Predictions of a model fitted to DFT for real and hypothetical materials (not simulated directly)

With ML-r²SCAN+rVV10, we obtain for Cr(110) deposited on W-terminated tungsten carbide-type WC(0001) (remark: this method failed a lab check) an ideal work of separation (W_sep) of 5.04 J/m^2.

Calculations on Tl(0001) deposited on GeO2(100) (rutile type) with ML-r²SCAN+rVV10 (remark: this method failed a lab check) yield an ideal work of separation (W_sep) of 0.54 J/m^2.

Calculations on Pd(001) deposited on rock salt-type HfN(110) with ML-r²SCAN+rVV10 (remark: this method failed a lab check) yield an ideal work of separation (W_sep) of 4.21 J/m^2.

Calculations on Ir(111) deposited on zircon-type HfSiO4(100) with ML-r²SCAN+rVV10 (remark: this method failed a lab check) yield an ideal work of separation (W_sep) of 1.02 J/m^2.

Calculations on Tl(0001) deposited on orthorhombic perovskite-type YAlO3(100) with ML-r²SCAN+rVV10 (remark: this method failed a lab check) yield an ideal work of separation (W_sep) of 0.61 J/m^2.

With ML-r²SCAN+rVV10, we obtain for AgMg(110) on SrO(001) (rock salt structure) (remark: this method failed a lab check) an ideal work of separation (W_sep) of 0.76 J/m^2.

With ML-r²SCAN+rVV10, we obtain for Pd(001) deposited on rock salt-type TiC(110) (remark: this method failed a lab check) an ideal work of separation (W_sep) of 4.54 J/m^2.

With ML-r²SCAN+rVV10, we obtain for Cd(0001) on Mo-ended Mo2B(001) (CuAl2 structure) (remark: this method failed a lab check) an ideal work of separation (W_sep) of 2.75 J/m^2.

With ML-r²SCAN+rVV10, we obtain for Pb(001) deposited on Hf-terminated aluminium diboride-type HfB2(0001) (remark: this method failed a lab check) an ideal work of separation (W_sep) of 2.52 J/m^2.

Calculations on Ni(001) deposited on B-terminated CuAl2-type W2B(001) with ML-r²SCAN+rVV10 (remark: this method failed a lab check) yield an ideal work of separation (W_sep) of 4.94 J/m^2.

Calculations on Tl(0001) deposited on orthorhombic perovskite-type LaScO3(001) with ML-r²SCAN+rVV10 (remark: this method failed a lab check) yield an ideal work of separation (W_sep) of 0.58 J/m^2.

With ML-r²SCAN+rVV10, we obtain for Rh(001) deposited on Ti-terminated 312 MAX-type Ti3AlC2(0001) (remark: this method failed a lab check) an ideal work of separation (W_sep) of 6.26 J/m^2.